Estimates for ideal, clean interfaces

Compound & Theory & Remark & Ideal work of separation [J/m2] \\
\hline
P63/mmc Tm(0001) on Pnma GaO2H(100) & ML-r2SCAN+rVV10 & this method failed a lab check: work of separation & 2.7 \\